# Surrogate-model predictions (not simulated directly)

YCo2Al5 (space group P6422) by ML-r²SCAN -> plasma frequency 2.39 eV
melt-quenched amorphous (SiO₂)₀.₄₆(GeO₂)₀.₃₂(TiO₂)₀.₂₂ by ML-r2SCAN with HSE06's shift (remark: a learned potential made the glass; this method failed a lab check) -> predicted optical band gap (Tauc) 4.93 eV
β-(AlₓIn₁₋ₓ)₂O₃ (x = 0.75)/β-Al₀.₂₅In₀.₂₅Ga₁.₅O₃ heterojunction, strained to β-Ga₂O₃ (−201) by an ML model of a dielectric-dependent hybrid+SOC (remark: this method failed a lab check) -> Ev(first layer) - Ev(second layer) -0.18 eV
In(001) on CdCN₂(11-20) by ML-r2SCAN+rVV10 (remark: this method failed a lab check) -> ideal work of separation 0.62 J/m²
Se in Cu at 750 K by ML-r²SCAN -> grain boundary segregation free energy -0.79 eV
Th₉Bi₃H₁₆C₈N₁₅ (space group Cc), antisite bismuth on the nitrogen sublattice (BiN), growth conditions most conducive to defect formation by ML-r2SCAN+rVV10 with HSE06 band edges (remark: further charges may be stable) -> formation energy for EF in the middle of the band gap 3.06 eV
(0001)-oriented Cu₂Mg₂Ba₃As₄ surface (space group P-3m1), from the bulk band edges by ML-r²SCAN -> E_vac − E_VBM 2.32 eV
ZnLa₂BaO₅ (space group I4/mcm), nitrogen on the oxygen site (NO) by ML-r2SCAN with HSE06 band edges (remark: further charges may be stable) -> acceptor level (0/1-) above Ev 1.74 eV
UO2F2 (space group P42/m) by ML-r2SCAN+rVV10 -> predicted E_gap 2.56 eV
MgSiSb2 (space group I-42d) by ML-r2SCAN+rVV10 -> Tr(κL)/3 of the isotopically pure material at room temperature (BTE, r2SCAN functional) 11.5 W m⁻¹ K⁻¹
amorphous Ta74Mg23Pt3 oxide by ML-r2SCAN+rVV10 (remark: a learned potential made the glass) -> density ρ 7.18 g cm⁻³
amorphous H76B24 oxynitride with 82% N by ML-r²SCAN (remark: a learned potential made the glass) -> total dielectric constant (electronic + ionic) 5.29
Ti4VN5 (space group C2/m), (001) surface by ML-r²SCAN -> E_vac − EF 3.16 eV
AcTeS₃ (space group P2₁/c), 300 K by ML-r2SCAN+rVV10 -> κL (isotopically pure) 1.00 W m⁻¹ K⁻¹
CoCrLuSi₂ (space group P4/nmm), neutral silicon-site vacancy (VSi), Si-rich growth conditions by ML-r²SCAN -> ΔEf 2.94 eV
β-Al1.5Ga0.5O3/β-AlIn0.25Ga0.75O3 on β-Ga2O3(001) by an ML model of a dielectric-dependent hybrid+SOC (remark: this method failed a lab check) -> Ec(second layer) - Ec(first layer) -0.73 eV